According to ML-DFT-r2SCAN, a LaPd5/BAs(110) stack has a specific interface energy γi of 0.44 J m⁻².
At the ML-DFT-HSE06 level, Hf2Zr8MnSb5 in Pc shows a predicted E_gap of 0.00 eV.
At the ML-r2SCAN+rVV10 level, Fm-3m KH(100) on F-43m BeS(110) (remark: this method failed a lab check) shows a work of separation (WoS) of 0.22 J m⁻².
At the ML-r2SCAN+rVV10 level, a dilute Ba solute in P in Cmce shows a ΔH_sol (elemental solute reference) of 0.03 eV.
At the ML-r2SCAN+rVV10 level, orthorhombic ordered Cs0.25Na0.5Li0.25Br in Cmcm, No. 63 shows a formation energy per atom of -1.84 eV/atom.
According to ML-DFT-HSE06, rhombohedral Rb2SrCdCl6 in R-3, No. 148 has a predicted E_gap of 5.58 eV.
According to ML-DFT-r2SCAN, a PtGe/diamond(100) stack has a specific interface energy γi of 4.21 J m⁻².
According to ML-r2SCAN+D4, K2PdAs2S5 in Cmcm has a modulus of rigidity of 8.6 GPa.
At the ML-DFT-r2SCAN level, Mg3Zr3Ti12In6Cu4 in P4/mmm shows a formation energy per atom of -0.20 eV/atom.
According to ML-DFT-r2SCAN, neutral Va_Ag in tetragonal Li3Ag4Mg6In7S20 in I-4, No. 82 (μ_Ag at the Ag-rich limit) has an energy of formation of 1.53 eV.
At the ML-r2SCAN with HSE06 band edges level, Zr_i in orthorhombic Zr2N2O in Immm, No. 71 (at the allowed chemical potentials that minimize its formation energy) (remark: further charges may be stable) shows a defect formation energy E^f for a mid-gap Fermi level of 0.89 eV.
At the ML-DFT-HSE06 level, the (10-17) surface of NaSbF6 in R-3 (from the bulk band edges) shows an IP of 11.85 eV.